ML-r2SCAN+rVV10 gives RbTbSe2 [R-3m, #166] an elastic constant (C44) of 27 GPa.

ML-r2SCAN+rVV10 gives TeS2 [P2] an elastic constant (C44) of 13 GPa.

ML-r²SCAN predicts that LaB12 [Fm-3m, #225] has an elastic constant (C44) of 223 GPa.

ML-r²SCAN predicts that Sr2YZn3 [P4/mmm] has an elastic constant (C44) of 27 GPa.

ML-r2SCAN+rVV10 predicts that Cs2Cu3Te4 [P6_3/mmc, #194] has an elastic constant (C44) of 10 GPa.

ML-r²SCAN gives La2Ni2In3Sn [Cmmm, #65] an elastic constant (C44) of 40 GPa.

ML-r²SCAN predicts that Y2ScZrO5N [R3m, #160] has an elastic constant (C44) of 71 GPa.

ML-r2SCAN+rVV10 and r2SCAN predicts that MgBe3Te4 [I-42m] has an elastic constant (C44) of 37 GPa.

ML-r2SCAN+rVV10 predicts that ZnTlGaTeS3 [P1, #1] has an elastic constant (C44) of 25 GPa.

ML-r²SCAN predicts that RhPdTc [P-62m, #189] has an elastic constant (C44) of 92 GPa.

ML-r²SCAN predicts that ordered LaMg0.75Zn0.25 [Pmm2, #25] has an elastic constant (C44) of 25 GPa.

ML-r²SCAN predicts that Y2RuGa8 [P4/mmm, #123] has an elastic constant (C44) of 52 GPa.